Calculated results with some random noise added

formula & space group & case & method & result \\
\hline
monoclinic HfO2 & P21/c & substitutional Y on the Hf sublattice next to Y replacing a Hf atom & approximate HSE06 & binding energy of the -2 complex -0.14 eV \\
wurtzite AlN & P63mc & Li-on-Al substitution and the Mg_Al substitutional defect side by side & approximate HSE06 & distance of the -1/-2 level below the conduction band 3.95 eV \\